Zn2OS [#122], N_O
functional: ML-HSE06
remark: further charges may be stable
transition level above valence band (0/-1): 0.90 eV

C15 YNi2(100) contact on fluorite calcium fluoride (111), lattice match 2
functional: ML-r2SCAN+rVV10 with HSE06 band edges
remark: this method failed a lab check
electron barrier: 2.15 eV

Sc7P3 [#186]
functional: ML-r2SCAN+rVV10
estimated band gap: 0.00 eV

Ag2Al2Te3S [#5], H_i, under the most favorable growth conditions for the defect
functional: ML-r2SCAN+rVV10 with HSE06 band edges
remark: further charges may be stable
formation energy with Fermi level in mid gap: 1.62 eV

InIrSbO6 [P-31c]
functional: ML-r2SCAN
remark: without LO-TO splitting
top optical phonon: 696 cm-1

crystalline Mo3Pt/amorphous hafnium silicate, interfacial oxygen 4.5 nm⁻²
functional: ML-r2SCAN
remark: a learned potential made the glass; this method failed a lab check
effective work function: 4.84 eV

amorphous Sb62Mg38 oxide
functional: ML-r2SCAN
remark: a learned potential made the glass
formation energy: -2.20 eV/atom

Mg2Cu on aluminum nitride (000-1)
functional: ML-r2SCAN
interface energy: 1.55 J/m²

aluminum arsenide/In0.25Al0.5625Ga0.1875As0.75P0.25 heterojunction on a (001) GaAs substrate
functional: ML-HSE06 with spin–orbit coupling
remark: this method failed a lab check
hole barrier from the first layer into the second: -0.21 eV

ZnCdSe (Zn content 62.5%)/Hg0.1875Cd0.5Mg0.3125S heterojunction on a (001) GaAs substrate
functional: ML-HSE06 with spin–orbit coupling
remark: this method failed a lab check
electron barrier from the first layer into the second: -0.32 eV

dicobalt silicide on gallium nitride (000-1)
functional: ML-r2SCAN
interface energy: 2.23 J/m²

Sr5SnTe6 [#12]
functional: ML-r2SCAN+rVV10
static permittivity: 19.5

Ta2AlC on aluminum arsenide (110)
functional: ML-r2SCAN with HSE06 band edges
remark: this method failed a lab check
electron barrier: 0.48 eV

K4NiFe3(PO4)4 [#111]
functional: ML-r2SCAN+U
shear modulus: 33.4 GPa

Cs8V2Cr3TeO21 [Pm]
functional: ML-r2SCAN+U
mean electron mass: 32 m_e

WO3 [#60], Cl_O
functional: ML-r2SCAN with HSE06 band edges
remark: further charges may be stable
transition level above valence band (+1/0): 2.86 eV

Ti2CSb [#194]
functional: ML-PBEsol
phonon-limited resistivity at 300 K: 20.9 μΩ cm

Th2Ti2Cu2O(112) surface [#139]
functional: ML-r2SCAN
work function: 3.36 eV

AgTi36Te35 [#187]
functional: ML-r2SCAN
energy of formation: -0.72 eV/atom

tetragonal tin(100)/orthorhombic silver sulfate (001) junction
functional: ML-r2SCAN+rVV10
remark: this method failed a lab check
work of separation: 0.79 J/m²

Al7Ga3WN12 [I-42m]
functional: ML-G₀W₀@HSE06 with spin-orbit coupling
estimated band gap: 4.09 eV

H4Si3O4 [#4], Ga_Si
functional: an ML model of the study of a defect (r2SCAN, against HSE06's band edges, with one trapped carrier's self-interaction removed)
remark: further charges may be stable
defect's formation energy in mid-gap, under the growth that favours it: 1.32 eV

Pd2HfO6 [P321], temperature: 300
functional: ML-r2SCAN
mean lattice thermal conductivity with one isotope of each element at 300 K by the Boltzmann equation in r2SCAN: 15.1 W/(m K)

Ta2V3 [P4/mmm]
functional: ML-r2SCAN
shear modulus: 59 GPa